Surrogate-model predictions for real and hypothetical materials

Compound	Symmetry	Theory	Result
tetragonal In$_{3}$Nb	No. 139	ML-r²SCAN	permittivity at 633 nm (ε2) 26.4
tetragonal In$_{4}$NiRh	No. 121	ML-PBEsol	Young's modulus 88 GPa
rhombohedral BiO$_{8}$Sc$_{3}$Sr$_{2}$	No. 160	ML-r²SCAN	mean sound speed 3.06 km/s
tetragonal Ag$_{2}$GeMgTe$_{4}$	No. 82	ML-r²SCAN+rVV10	hole mass (along c) 0.39 m_e